A fitted model's guesses for real and hypothetical materials:

| Formula | Space group | Case | Functional | Ead of O using RPBE [eV] |
|---|---|---|---|---|
| Hf3Sc2Ti4N11 | C2/m | (100) surface | ML-RPBE | 0.41 |